Estimated by a model fitted to DFT

cubic ZrC (100)/SiO2 (100) (P4_12_12); estimated r²SCAN+rVV10 (remark: this method failed a lab check: work of separation); ideal work of separation (W_sep): 2.1 J/m2
I4/mcm Hf2Ge(211) on Im-3m Nb(100); estimated r²SCAN+rVV10; ideal work of separation (W_sep): 3.66 J/m2